| Compound | Space group | Method | Effective mass (holes) [m_e] |
|---|---|---|---|
| Ag₂HgGeS₄ | I4̄2m, No. 121 | ML-DFT-r2SCAN | 0.93 |
| SrAu₂F₈ | Pnnm, No. 58 | ML-DFT-r2SCAN | 7.0 |
| K4FeBi4Te9 | I4/mcm | ML-r2SCAN+rVV10 | 2.37 |
| Cs₃Eu₂I₂Br₅ | I4/mmm, No. 139 | ML-r2SCAN+rVV10 | 20.7 |
| Y₄Ga₂O₉ | P2₁/c, No. 14 | ML-DFT-r2SCAN | 9.8 |
| FrBr₂ | I4/mmm, No. 139 | ML-r2SCAN+rVV10 | 1.62 |
| LaSbTe₃ | R3m, No. 160 | ML-r2SCAN+rVV10 | 0.59 |
| NaMgBO₃ | P1̄, No. 2 | ML-DFT-r2SCAN | 5.4 |